Surrogate-model predictions.

Ga2C5NH4SCl in Pc was studied in ML-r2SCAN meta-GGA, where its electron effective mass equals 2.3 m_0. Within ML-r2SCAN+rVV10, C7H15ClO3 in P2_1, #4 is found to have an electron effective mass of 3 m_0. Within ML-HSE06 with spin-orbit coupling where it matters, over all directions, InAs3O9 in Cc is found to have an electron effective mass of 0.5 m_0. O9Te2Tl6 in C2/c, #15 was studied in ML-r2SCAN meta-GGA, where its electron effective mass equals 0.7 m_0. AuNa3O3 in P4_2/mnm, #136 was studied in ML-r2SCAN meta-GGA, where its electron effective mass equals 1.9 m_0. C20H34N6CoO4 in P-1, #2 was studied in ML-r2SCAN+rVV10, where its electron effective mass equals 24 m_0. K2NaSb in Cmcm, #63 was studied in ML-r2SCAN+rVV10, where its electron effective mass equals 0.17 m_0. Within ML-r2SCAN meta-GGA, Cu3Ca2US6 in C2/m is found to have an electron effective mass of 9 m_0. Within ML-r2SCAN+U, FeNbO6Ti in P4_2nm, #102 is found to have an electron effective mass of 5 m_0. LiGeMoAuO6 in P-1 was studied in ML-r2SCAN meta-GGA, where its electron effective mass equals 3 m_0. CsLaO7Ta2 in P4/mmm, #123 was studied in ML-r2SCAN meta-GGA, where its electron effective mass equals 0.5 m_0. Within ML-r2SCAN meta-GGA, O6SnTa2 in C2/m, #12 is found to have an electron effective mass of 1.6 m_0.